Approximate values from a learned model for real and hypothetical materials (not first-principles results):

Compound & Functional & Free energy of segregation to grain boundaries [eV] \\
\hline
solid solution of lanthanum in molybdenum at a temperature of 450 K & ML-r2SCAN & -2.2 \\
Ca in Al at 500 K & ML-r2SCAN & -1.1 \\
solid solution of sodium in titanium at a temperature of 750 K & ML-r2SCAN & -0.3 \\
solid solution of zirconium in iridium at a temperature of 500 K & ML-r2SCAN & -0.8 \\
Ta in Pd at 900 K & ML-r2SCAN & 0.0 \\
Fe in Ru at 600 K & ML-r2SCAN & -0.3 \\
Tl in Cu at 400 K & ML-r2SCAN & -0.8 \\
solid solution of niobium in aluminum at a temperature of 700 K & ML-r2SCAN & -0.4 \\
solid solution of cadmium in aluminum at a temperature of 550 K & ML-r2SCAN & -0.4 \\
Ge in hcp Co at 750 K & ML-r2SCAN & -0.3 \\
solid solution of indium in copper at a temperature of 900 K & ML-r2SCAN & -0.5 \\
solid solution of palladium in ruthenium at a temperature of 600 K & ML-r2SCAN & -0.4 \\
Zn in Co at 650 K & ML-r2SCAN & -0.2 \\
solid solution of boron in nickel at a temperature of 600 K & ML-r2SCAN & -1.6 \\
solid solution of zinc in aluminum at a temperature of 550 K & ML-r2SCAN & -0.2 \\
solid solution of ruthenium in rhodium at a temperature of 600 K & ML-r2SCAN & -0.1 \\
B in Ni at 800 K & ML-r2SCAN & -1.6 \\
Be in Pt at 450 K & ML-r2SCAN & -0.4 \\
solid solution of lead in rhodium at a temperature of 800 K & ML-r2SCAN & -0.9 \\
solid solution of lithium in aluminum at a temperature of 450 K & ML-r2SCAN & -0.2 \\
solid solution of nitrogen in nickel at a temperature of 750 K & ML-r2SCAN & -0.8 \\
Sb in Cu at 700 K & ML-r2SCAN & -0.7 \\
Pd in Al at 450 K & ML-r2SCAN & -0.4 \\
solid solution of chromium in titanium at a temperature of 550 K & ML-r2SCAN & -0.2 \\
solid solution of gold in copper at a temperature of 800 K & ML-r2SCAN & -0.3 \\
solid solution of gallium in titanium at a temperature of 600 K & ML-r2SCAN & -0.2 \\
solid solution of sodium in ruthenium at a temperature of 700 K & ML-r2SCAN & -0.9 \\
solid solution of zirconium in ruthenium at a temperature of 600 K & ML-r2SCAN & -0.6 \\
solid solution of aluminum in ruthenium at a temperature of 900 K & ML-r2SCAN & -0.4 \\
C in Pd at 600 K & ML-r2SCAN & -0.2 \\
solid solution of tantalum in ruthenium at a temperature of 600 K & ML-r2SCAN & -0.3 \\
solid solution of carbon in aluminum at a temperature of 500 K & ML-r2SCAN & -0.5 \\